| Formula | Method | Remark | Interfacial cleavage energy [J m⁻²] |
|---|---|---|---|
| film of bismuth(0001) on PtCoO2(01−12) (delafossite type) | ML-r2SCAN+rVV10 | this method failed a lab check | 0.93 |
| film of aluminum(001) on dimolybdenum carbide (101) (ζ-Fe2N type) | ML-r2SCAN+rVV10 | this method failed a lab check | 3.52 |
| film of hafnium(0001) on vanadium disilicide (0001) (C40 type) | ML-r2SCAN+rVV10 | this method failed a lab check | 4.34 |
| film of copper(111) on Si-terminated ruthenium monosilicide (111) (caesium chloride type) | ML-r2SCAN+rVV10 | this method failed a lab check | 2.96 |
| film of rhodium(001) on Nb-terminated Nb2AlC(0001) (211 MAX type) | ML-r2SCAN+rVV10 | this method failed a lab check | 6.33 |
| film of nickel monoaluminide (110) on lithium tantalate (11−20) (lithium niobate type) | ML-r2SCAN+rVV10 | this method failed a lab check | 1.28 |
| film of potassium(110) on C-terminated ditungsten carbide (110) (ζ-Fe2N type) | ML-r2SCAN+rVV10 | this method failed a lab check | 1.22 |
| film of CuAu(101) on N-terminated Ti3AlN(001) (antiperovskite type) | ML-r2SCAN+rVV10 | this method failed a lab check | 2.64 |
| film of zinc(0001) on dinickel silicide (210) (Co2Si type) | ML-r2SCAN+rVV10 | this method failed a lab check | 2.22 |
| film of Pt3Sn(111) on hafnium oxide (−111) (baddeleyite structure) | ML-r2SCAN+rVV10 | this method failed a lab check | 1.07 |
| film of titanium aluminide (101) on V-terminated vanadium aluminum carbide (0001) (211 MAX type) | ML-r2SCAN+rVV10 | this method failed a lab check | 4.51 |
| film of osmium(0001) on Ti-terminated pentatitanium trisilicide (10−11) (Mn5Si3 type) | ML-r2SCAN+rVV10 | this method failed a lab check | 4.77 |
| film of cobalt aluminide (110) on cobalt disilicide (111) (fluorite type) | ML-r2SCAN+rVV10 | this method failed a lab check | 3.59 |
| film of lanthanum(001) on platinum silicide (011) (MnP type) | ML-r2SCAN+rVV10 | this method failed a lab check | 3.16 |
| film of osmium(0001) on palladium monosilicide (111) (MnP type) | ML-r2SCAN+rVV10 | this method failed a lab check | 3.84 |
| film of aluminum(001) on vanadium carbide (001) (rock salt type) | ML-r2SCAN+rVV10 | this method failed a lab check | 1.87 |
| film of nickel(111) on nickel germanide (011) (MnP type) | ML-r2SCAN+rVV10 | this method failed a lab check | 3.01 |
| film of platinum(001) on molybdenum disilicide (001) (molybdenum disilicide type) | ML-r2SCAN+rVV10 | this method failed a lab check | 5.15 |
| film of iron(110) on Ga-terminated Ti2GaC(0001) (211 MAX type) | ML-r2SCAN+rVV10 | this method failed a lab check | 3.85 |
| film of zinc(0001) on hafnium oxide (111) (baddeleyite structure) | ML-r2SCAN+rVV10 | this method failed a lab check | 0.60 |
| film of lead(111) on Al-terminated lithium aluminate (101) (γ-LiAlO2 type) | ML-r2SCAN+rVV10 | this method failed a lab check | 0.65 |
| film of scandium(0001) on vanadium carbide (110) (rock salt type) | ML-r2SCAN+rVV10 | this method failed a lab check | 5.09 |
| film of silver(111) on zirconium disilicide (111) (C49 type) | ML-r2SCAN+rVV10 | this method failed a lab check | 1.84 |
| Bi(0001) on Sr-ended SrHfO3(101) (orthorhombic perovskite structure) | ML-r2SCAN+rVV10 | this method failed a lab check | 0.38 |
| film of antimony(0001) on Al-terminated Nb2AlC(0001) (211 MAX type) | ML-r2SCAN+rVV10 | this method failed a lab check | 1.08 |
| film of palladium(001) on Ti-terminated titanium diboride (0001) (aluminium diboride type) | ML-r2SCAN+rVV10 | this method failed a lab check | 5.81 |
| film of tantalum(110) on B-terminated molybdenum diboride (0001) (rhombohedral molybdenum diboride type) | ML-r2SCAN+rVV10 | this method failed a lab check | 5.86 |
| film of hafnium(0001) on magnesium aluminate (001) (spinel type) | ML-r2SCAN+rVV10 | this method failed a lab check | 1.22 |
| film of chromium(110) on ruthenium dioxide (100) (rutile type) | ML-r2SCAN+rVV10 | this method failed a lab check | 4.37 |
| film of bismuth(0001) on iridium oxide (100) (rutile type) | ML-r2SCAN+rVV10 | this method failed a lab check | 1.43 |
| film of indium(101) on B-terminated rhenium diboride (0001) (rhenium diboride type) | ML-r2SCAN+rVV10 | this method failed a lab check | 1.14 |
| Al(111) on C-ended W2C(110) (ζ-Fe2N structure) | ML-r2SCAN+rVV10 | this method failed a lab check | 2.62 |